However they are worded, all statements below give machine-learned estimates of the named method's results, not calculations or measurements. Some random noise has been added.

In the case of Zn substituting for Si at the Si(111) face beneath a layer of Pt2Ge (Fe2P type) (remark: an idealized interface), the interface segregation energy from estimated r2SCAN is -1.7 eV.
With estimated r2SCAN, the segregation energy (dopant energy at the best interface site minus that inside the semiconductor) for an interface between Zr5Ge3 and SiGe(001) containing Al at an interstitial site (remark: an idealized interface) is -2.76 eV.
As for one Se atom in place of a host Si atom at the interface that Si(001) forms with LaZn4 (relaxed from COD 2018489) (remark: an idealized interface), the bulk-to-interface transfer energy (dopant energy at the best interface site minus that in the semiconductor) with estimated r2SCAN comes out at -3.60 eV.
With the estimated r2SCAN functional, the interface segregation energy (lowest-energy interface site minus semiconductor bulk site) for one Ti atom in an interstitial position at the plane of contact between amorphous TiO2 and Ge(001) (remark: an idealized interface; a learned potential made the glass) works out to -5.3 eV.
In estimated r2SCAN, the energy of segregation (dopant at the optimal interface site minus dopant in the semiconductor) associated with As substituting for Si at the plane of contact between Ti3Rh5 and Si(111) (remark: an idealized interface) is -0.7 eV.
The interface segregation energy that estimated r2SCAN assigns to a single Au interstitial at the boundary between SiGe(001) and a film of Os (remark: an idealized interface) is -2.2 eV.
With estimated r2SCAN, the segregation energy per dopant atom for the LaGe/Si(111) heterointerface hosting Be on the Si sublattice (remark: an idealized interface) is -1.4 eV.
When one Al atom in an interstitial position located at the Si(111)/LaSe boundary (remark: an idealized interface) is treated with estimated r2SCAN, the solute segregation energy (energy with the dopant at its preferred interface site less that with it in the semiconductor) is -2.6 eV.
For reference, the estimated r2SCAN interface segregation energy for the Mg/Si(111) heterointerface hosting a substitutional Sn atom (remark: an idealized interface) is -1.13 eV.
This section concerns a substitutional Bi atom at the interface of SiGe(001) with an overlayer of AuGa (remark: an idealized interface), whose segregation energy (negative when the best interface site is more stable than a site inside the semiconductor) in estimated r2SCAN is -1.7 eV.
For the dopant segregation energy (positive if the dopant prefers the semiconductor interior to every interface site) of an extra Sc atom between lattice sites at the interface that Ge(110) forms with ZrZn (remark: an idealized interface), estimated r2SCAN yields -1.5 eV.
In this work, the segregation energy (dopant energy at the best interface site minus that inside the semiconductor) for amorphous Ho2Si2O7 on Si(001) with Se at a site normally held by Si at the interface (remark: an idealized interface; a learned potential made the glass) at the estimated r2SCAN level is -1.5 eV.
